crystal & symmetry & system & functional & surface formation energy [J/m^2] \\
\hline
Ba3Sb21TeI7O34 & Pna2_1 & (210) surface & ML-r²SCAN & 0.28 \\